Estimated by a model fitted to DFT

surrogate DFT-HSE06 predicts that a phosphorus–aluminum defect pair (P_Zn–Al_Ga) in InGaZnO4 (indium gallium zinc oxide) (P2/m, No. 10) (an ordered alloy) (remark: shallow levels aren't counted) has a transition level above valence band (+3/+1) of 2.29 eV.
ML-DFT-r2SCAN predicts that titanium-vacancy-assisted migration of titanium-site zinc in TiC (titanium monocarbide) (Fm-3m, No. 225) (rock-salt) has a migration barrier of 4.72 eV.
ML-DFT-HSE06 gives a scandium–aluminum defect pair (Sc_Si–Al_C) in 4H-carborundum (remark: shallow levels aren't counted) a transition level above valence band (+3/+2) of 0.28 eV.
ML-DFT-r2SCAN predicts that Pd_i migration in HfO2 (hafnium dioxide) (P21/c, No. 14) (monoclinic, charge state +2) has a migration barrier of 3.66 eV.
ML-estimated DFT-HSE06 gives a cadmium–calcium defect pair (Cd_Ga–Ca_Ga) in beta-gallia a binding energy (positive if they attract) (Ca_Ga(-1) + Cd_Ga(-1) → Ca_Ga–Cd_Ga(-2)) of -0.44 eV.
estimated DFT-HSE06 predicts that a carbon–barium defect pair (C_O–Ba_Zr) in ordered Hf0.5Zr0.5O2 (Pc, No. 7) (an ordered alloy) has a binding energy (positive if they attract) (Ba_Zr(-2) + C_O(0) → Ba_Zr–C_O(-2)) of 0.98 eV.
estimated DFT-HSE06 gives Si on N's site next to interstitial vanadium (V, which isn't a vacancy) in wurtzite AlN (P63mc) a binding energy (positive if they attract) (Fermi level at mid-gap) of 2.29 eV.
ML-DFT-r2SCAN gives cadmium-vacancy-assisted migration of cadmium-site copper in CdTe (cadmium(II) telluride) (F-43m, No. 216) (zinc-blende, charge state -3) a migration barrier of 1.26 eV.
ML-estimated DFT-HSE06 predicts that an yttrium–titanium defect pair (Y_Zn–Ti_Zn) in wurtzite zinc(II) oxide has a binding energy (positive if they attract) (Fermi level at the conduction band's bottom) of -0.41 eV.
ML-predicted DFT-HSE06 gives a silicon–potassium defect pair (Si_i–K_i) in alpha-quartz silicon dioxide (P3221, No. 154) a binding energy (positive if they attract) (K_i(+1) + Si_i(0) → K_i–Si_i(+1)) of 0.8 eV.
ML-DFT-HSE06 predicts that chlorine in an interstitial position complexed with a substitutional vanadium atom in C (carbon) (Fd-3m, No. 227) has a binding energy (positive if they attract) (vanadium_C(0) + Cl_i(+1) → vanadium_C–Cl_i(+1)) of 1.81 eV.
estimated DFT-HSE06 predicts that a molybdenum–beryllium defect pair (Mo_Ga–Be_Ga) in ZB gallium(III) arsenide (remark: shallow levels aren't counted) has a transition level above valence band (0/-1) of 1 eV.
estimated DFT-HSE06 gives vanadium in an interstitial position complexed with substitutional oxygen on the sulfur site in molybdenite (molybdenum(IV) sulfide) (P63/mmc, No. 194) a binding energy (positive if they attract) (O_S(0) + vanadium_i(0) → O_S–vanadium_i(0)) of 0.22 eV.
ML-DFT-HSE06 predicts that a manganese–boron defect pair (Mn_i–B_Si) in zinc-blende Si0.5Ge0.5 (an ordered alloy) has a binding energy (positive if they attract) (Fermi level at the valence band's top) of 0.93 eV.
surrogate DFT-HSE06 gives a molybdenum–carbon defect pair (Mo_La–C_O) in hexagonal lanthanum(III) oxide (remark: shallow levels aren't counted) a transition level above valence band (+1/0) of 3.18 eV.
ML-DFT-HSE06 predicts that a cobalt–sulfur defect pair (Co_i–S_Si) in diamond cubic elemental silicon has a binding energy (positive if they attract) (S_Si(0) + Co_i(+1) → S_Si–Co_i(+1)) of 0.9 eV.
ML-estimated DFT-HSE06 predicts that a tantalum–lanthanum defect pair (Ta_Y–La_Y) in cubic yttrium(III) oxide (remark: shallow levels aren't counted) has a transition level below conduction band (+1/0) of 0.84 eV.
ML-DFT-HSE06 predicts that an indium–chlorine defect pair (In_Ge–Cl_O) in α-quartz germanium oxide (remark: shallow levels aren't counted) has a transition level above valence band (+2/+1) of 0.15 eV.
ML-estimated DFT-HSE06 predicts that a vacancy–magnesium defect pair (V_Si–Mg_Si) in zircon-type hafnium orthosilicate (remark: shallow levels aren't counted) has a transition level above valence band (-2/-3) of 3.03 eV.
ML-DFT-HSE06 predicts that a tellurium–strontium defect pair (Te_O–Sr_Zr) in monoclinic zirconium oxide (P21/c, No. 14) (remark: shallow levels aren't counted) has a transition level above valence band (+4/+2) of 1.22 eV.
ML-predicted DFT-HSE06 predicts that a nickel–silicon defect pair (Ni_i–Si_In) in zinc-blende indium(III) phosphide has a binding energy (positive if they attract) (Si_In(+1) + Ni_i(0) → Si_In–Ni_i(+1)) of 0.15 eV.
surrogate DFT-HSE06 gives a tellurium–carbon defect pair (Te_N–C_N) in alpha-gallium(III) nitride (remark: shallow levels aren't counted) a transition level above valence band (+1/0) of 0.97 eV.
ML-DFT-r2SCAN gives Ag_i migration in Al2O3 (aluminium oxide) (C2/m, No. 12) (θ-phase, charge state +2) a migration barrier of 0.47 eV.
ML-predicted DFT-HSE06 predicts that C on O's site next to Mo on Ti's site in rutile TiO2 (P42/mnm) (remark: shallow levels aren't counted) has a transition level above valence band (0/-1) of 2.8 eV.
estimated DFT-HSE06 predicts that a vacancy–tantalum defect pair (V_O–Ta_Cu) in Cu2O (dicopper oxide) (Pn-3m, No. 224) (remark: shallow levels aren't counted) has a transition level above valence band (+1/0) of 1.58 eV.
ML-predicted DFT-HSE06 gives a zinc–selenium defect pair (Zn_Sn–Se_O) in rutile stannic oxide a binding energy (positive if they attract) (between neutral defects) of 2.7 eV.
estimated DFT-HSE06 predicts that O on As's site next to Sr on Al's site in zinc-blende AlAs (F-43m) has a binding energy (positive if they attract) (O_As(+1) + Sr_Al(0) → O_As–Sr_Al(+1)) of 1.56 eV.
ML-DFT-HSE06 predicts that vanadium in an interstitial position complexed with a selenium monovacancy in 2H-tungsten(IV) selenide has a binding energy (positive if they attract) (v_Se(0) + vanadium_i(+2) → v_Se–vanadium_i(+2)) of 0.81 eV.
ML-predicted DFT-HSE06 gives In on Ge's site next to interstitial Co in diamond-cubic Ge (Fd-3m) a binding energy (positive if they attract) (between neutral defects) of 1.13 eV.
ML-estimated DFT-HSE06 predicts that Br on O's site next to Fe on Sn's site in α-SnO (P4/nmm) (remark: shallow levels aren't counted) has a transition level above valence band (+2/+1) of 0.02 eV.
ML-predicted DFT-HSE06 predicts that S on Te's site next to W on Zn's site in ZnTe (F-43m) has a binding energy (positive if they attract) (S_Te(0) + W_Zn(0) → S_Te–W_Zn(0)) of 0.36 eV.
surrogate DFT-HSE06 gives an yttrium–sulfur defect pair (Y_Si–S_N) in β-trisilicon tetranitride (P63/m, No. 176) a binding energy (positive if they attract) (S_N(+1) + Y_Si(-1) → S_N–Y_Si(0)) of 0.93 eV.